formula, symmetry, system, method, remark, result
MnAl4Ir4, "Pnma, No. 62", "(Ir_Al + Al_Ir) defect complex, charge: 0", ML-DFT (r2SCAN), -, energy to exchange two nearby atoms 2.22 eV
Fr9K6Sr2PdO18, "Cmm2, No. 35", -, ML-DFT (r2SCAN), -, predicted band gap 0.14 eV
Ga2SnO3, "P-1, No. 2", (02-1) facet, ML-DFT (r2SCAN), -, work function 4.20 eV
TiGeO4, P21/c, -, ML-DFT (r2SCAN), -, static dielectric constant 86
Sn2SeS3, P213, -, ML-r²SCAN+rVV10, -, hole mass 1.83 m_e
amorphous Sn51Nb42Al7 oxide, -, -, ML-r²SCAN+rVV10, a learned potential made the glass, density 5.45 g/cm³
Ga2O3(11−20) (corundum structure)–Cr(110) interface, -, -, ML-r²SCAN+rVV10, this method failed a lab check, work of separation 2.81 J/m²
stannite-type Cu2HgSnS4, -, Mg replacing Cu, ML-r²SCAN with HSE06 band edges, further charges may be stable, transition level above valence band (+1/0) 0.69 eV
TlRe3Se4Cl2, "P-1, No. 2", "O replacing Cl, optimal growth conditions for forming the defect", ML-r²SCAN+rVV10 with HSE06 band edges, further charges may be stable, formation energy with Fermi level in mid gap 1.07 eV
SmSbTe, P4/nmm, (001) surface, ML-r²SCAN+rVV10, -, surface energy 0.53 J/m2
RuAsP, "P21, No. 4", -, ML-hybrid DFT (HSE06), -, predicted band gap 1.21 eV
Ba3Fe13Sb3AuO24, "P1, No. 1", -, ML-r²SCAN+U, -, hole mass 18.7 m_e